At the ML-r²SCAN level, orthorhombic Pt3Ir2Ga2Mn2TaC2 (Cmm2, no. 35) shows a plasma frequency of 2.42 eV.
According to ML-r²SCAN, orthorhombic Al6Hf2Y12Si12Ge3 (Cmc21, no. 36) has a plasma frequency of 2.22 eV.
According to ML-r²SCAN, orthorhombic CrSiNi5Ir2 (Cmcm, no. 63) has a plasma frequency of 2.87 eV.
According to ML-r²SCAN, orthorhombic InNiMg (Pnma, no. 62) has a plasma frequency of 4.89 eV.
According to ML-r²SCAN, Co2CuTeSe8 (P4mm) has a plasma frequency of 2.22 eV.
At the ML-r²SCAN level, orthorhombic ZnMg2Ca3 (Cmcm, no. 63) shows a plasma frequency of 3.57 eV.
According to ML-r²SCAN, Cr2MnSe4 (P4122) has a plasma frequency of 0.97 eV.
At the ML-r²SCAN level, orthorhombic GaTm2Si3 (Imm2, no. 44) shows a plasma frequency of 4.64 eV.
At the ML-r²SCAN level, cubic FeGaPtZr3 (P213, no. 198) shows a plasma frequency of 1.76 eV.
At the ML-r²SCAN level, triclinic Ta3ScMg2N6 (P1, no. 1) shows a plasma frequency of 2.67 eV.
At the ML-r²SCAN level, tetragonal InPd9Zr2 (I4mm, no. 107) shows a plasma frequency of 3.22 eV.
At the ML-r²SCAN level, hexagonal GaTi4B3 (P63/mmc, no. 194) shows a plasma frequency of 3.57 eV.